Machine-learning estimates, not calculations

- β-Si3N4, single O atom replacing N directly beside the Ga-on-Si substitution: ML-HSE06 (remark: shallow levels aren't counted) transition level for 0/-2 relative to the VBM 4.66 eV
- β-Ga2O3, Na_Ga-P_Ga complex: ML-estimated HSE06 (remark: shallow levels aren't counted) +1/0 thermodynamic level (from VBM) 0.85 eV
- α-quartz SiO2, complex of a Cu_Si substitution and a copper atom at an interstitial site: ML-estimated HSE06 (remark: shallow levels aren't counted) -2/-4 charge-state transition energy above the VBM 7.67 eV
- monoclinic ZrO2, Li_i-Ni_i pair: ML-estimated HSE06 (remark: shallow levels aren't counted) +1/0 thermodynamic level (from VBM) 4.75 eV
- HfO2 (Pca21), Na_Hf-Ni_i pair: estimated HSE06 (remark: shallow levels aren't counted) ε(-3/-4) − E_V 5.84 eV
- θ-Al2O3, complex of an As atom occupying an O site and Mg in place of one Al atom: ML-predicted HSE06 (remark: shallow levels aren't counted) transition level above valence band (+1/0) 2.04 eV
- 2H-WSe2 (P63/mmc), F substituting for Se paired with Ta on the W site: estimated HSE06 (remark: shallow levels aren't counted) ε(0/-1) referenced to the valence band edge 1.31 eV
- diamond, K substituting for C in the first coordination shell of the Be_C substitutional defect: ML-estimated HSE06 (remark: shallow levels aren't counted) -1/-2 level, VBM-referenced 3.11 eV
- rutile SnO2, Be replacing a Sn atom next to a Si atom occupying a Sn site: surrogate HSE06 (remark: shallow levels aren't counted) location of ε(-1/-2) above the valence band edge 1.76 eV
- hafnon, HfSiO4, O_Si-Zr_Si pair: ML-HSE06 (remark: shallow levels aren't counted) -3/-4 level relative to the VBM 5.63 eV
- silicon, Au on the Si sublattice paired with one Co atom in an interstitial position at nearest-neighbour distance: ML-HSE06 (remark: shallow levels aren't counted) ε(0/-1) referenced to the valence band edge 0.76 eV
- Hf0.5Zr0.5O2 in hafnia's polar orthorhombic form, with Hf and Zr in alternate (001) planes, Ba_Zr substitution next to a Ta_Zr substitution: estimated HSE06 (remark: shallow levels aren't counted) -3/-5 charge-state transition energy above the VBM 5.46 eV
- zinc-blende GaAs, Mn substituting for Ga as a nearest neighbour of Se on the As sublattice: ML-estimated HSE06 (remark: shallow levels aren't counted) ε(+1/0) above the valence band maximum 0.04 eV
- wurtzite ZnO (P63mc), P on the Zn sublattice with the B_Zn substitutional defect as its nearest neighbour: ML-HSE06 (remark: shallow levels aren't counted) location of ε(+4/+2) above the valence band edge 1.37 eV
- 4H-SiC, one Al atom in place of a host C atom paired with Sc substituting for Si at nearest-neighbour distance: surrogate HSE06 (remark: shallow levels aren't counted) (+4/+3) level measured from the valence band maximum 0.07 eV
- CuAu-I ordered InGaAs2 (P-4m2), 1NN complex of a single Co interstitial with Al on the In sublattice, an ordered alloy: ML-predicted HSE06 (remark: shallow levels aren't counted) +2/+1 charge-state transition energy above the VBM 0.06 eV
- rock-salt MgO, N on O's site next to Ni on Mg's site: ML-HSE06 (remark: shallow levels aren't counted) transition level above valence band (0/-1) 2.56 eV
- orthorhombic Si2N2O, Ge_Si-Ni_Si pair: ML-HSE06 (remark: shallow levels aren't counted) ε(0/-1) − E_V 0.92 eV
- alpha-Ge, one Zn atom in place of a host Ge atom as a nearest neighbour of a single O interstitial: ML-predicted HSE06 (remark: shallow levels aren't counted) transition level above valence band (-1/-2) 0.1 eV
- bixbyite In2O3, N substituting for O next to S replacing an O atom: ML-estimated HSE06 (remark: shallow levels aren't counted) thermodynamic charge transition level (+5/+3) from the valence band 0.46 eV
- h-boron nitride (P6_3/mmc), interstitial vanadium atom next to a substitutional F impurity at the N site: surrogate hybrid DFT (HSE06) (remark: shallow levels aren't counted) ε(+4/+2) − Ev 0.96 eV
- tetragonal SrTiO3 (I4/mcm), complex of a S_O substitution and tantalum substituting for titanium: ML-HSE06 (remark: shallow levels aren't counted) transition level above valence band (+3/+1) 1.5 eV
- 2H-WS2 (P63/mmc), C on W's site next to K on W's site: ML-estimated HSE06 (remark: shallow levels aren't counted) -2/-3 level relative to the VBM 1.17 eV
- InGaZnO4 (P2/m), nearest-neighbor pair of a Be_Ga substitution and As substituting for Ga, an ordered alloy: estimated HSE06 (remark: shallow levels aren't counted) (+2/+1) level measured from the valence band maximum 0.07 eV